Machine-learning estimates, not calculations

compound; method; remark; work of separation [J/m²]
Mo₂B(101)/AgAlTe₂(110) stack; ML-predicted r2SCAN+rVV10; this method failed a lab check: work of separation; 2.18
K(110) on WSi-ended W5Si3(110) (W5Si3 structure); ML-predicted r2SCAN+rVV10; this method has passed no lab check, and failed one on pairs that react; 1.08
BaAg₅(0001)/β-W(100) stack; ML-predicted r2SCAN+rVV10; -; 2.85
PtSi(101)/Ba₂NF(0001) stack; ML-predicted r2SCAN+rVV10; this method failed a lab check: work of separation; 1.03
TmTl(110)/Mo₂C(010) stack; ML-predicted r2SCAN+rVV10; -; 3.37
GaAs(100)/Sr₂TiO₄(001) stack; ML-predicted r2SCAN+rVV10; -; 1.17
Ba(110) on B-ended Mo2B(001) (CuAl2 structure); ML-predicted r2SCAN+rVV10; this method has passed no lab check, and failed one on pairs that react; 2.2
Au(111)/K₂S(110) stack; ML-predicted r2SCAN+rVV10; this method failed a lab check: work of separation; 0.78
PdCoO₂(0001)/bcc W(110) stack; ML-predicted r2SCAN+rVV10; -; 6.09
Pd(100)/ScPtSb(100) stack; ML-predicted r2SCAN+rVV10; this method failed a lab check: work of separation; 3.11
TmAu(111)/NbIr(101) stack; ML-predicted r2SCAN+rVV10; -; 3.14
Nb(110) on a MnP-structured NiSi(011) substrate; ML-predicted r2SCAN+rVV10; this method has passed no lab check, and failed one on pairs that react; 3.83
Ta₆S(10-1)/Si₂N₂O(100) stack; ML-predicted r2SCAN+rVV10; this method failed a lab check: work of separation; 3.19
TiSe(10-10)/MgAl₂C₂(10-11) stack; ML-predicted r2SCAN+rVV10; this method failed a lab check: work of separation; 1
SnSe₂(0001)/GaSe(0001) [P6₃/mmc] stack; ML-predicted r2SCAN+rVV10; -; 0.29
P63/mmc Hf2S(10-12) on P-3m1 Nd2O3(0001); ML-predicted r2SCAN+rVV10; this method failed a lab check: work of separation; 1.91
ZnSnF₆(01-12)/CaSb₂O₆(10-12) stack; ML-predicted r2SCAN+rVV10; -; 1.1
VTc(110)/YNiBi(110) stack; ML-predicted r2SCAN+rVV10; this method failed a lab check: work of separation; 2.94
NiCl₂(0001)/PbF₂(111) stack; ML-predicted r2SCAN+rVV10; -; 0.28
TiB₂(10-12)/BAsO₄(100) stack; ML-predicted r2SCAN+rVV10; this method failed a lab check: work of separation; 3.01
YPd₃(110)/Ba₂BiSbO₆(01-12) stack; ML-predicted r2SCAN+rVV10; this method failed a lab check: work of separation; 1.66
KBr(100)/Y₆WO₁₂(01-12) stack; ML-predicted r2SCAN+rVV10; -; 0.7
CoSn₂(101)/HfN(100) stack; ML-predicted r2SCAN+rVV10; -; 1.74
AuSn₄(010)/MgPd(110) stack; ML-predicted r2SCAN+rVV10; -; 1.59
Ta₂C(0001)/TiTc(100) stack; ML-predicted r2SCAN+rVV10; -; 5.62
HfB₁₂(111)/PbSe(111) stack; ML-predicted r2SCAN+rVV10; this method failed a lab check: work of separation; 0.68
Co₂MnSi(110)/OsAs₂(010) stack; ML-predicted r2SCAN+rVV10; this method failed a lab check: work of separation; 2.71
I4122 CdAs2(100) on Imm2 SrSi6N8(010); ML-predicted r2SCAN+rVV10; -; 1.19
SrNbO₃(100)/hexagonal NbN(10-11) stack; ML-predicted r2SCAN+rVV10; -; 3.01
Al(111)/ErMg(111) stack; ML-predicted r2SCAN+rVV10; -; 2.33
CrB₄(001)/ZnPtF₆(01-12) stack; ML-predicted r2SCAN+rVV10; this method failed a lab check: work of separation; 2.03
Na(111)/LaSn₃(111) stack; ML-predicted r2SCAN+rVV10; -; 0.84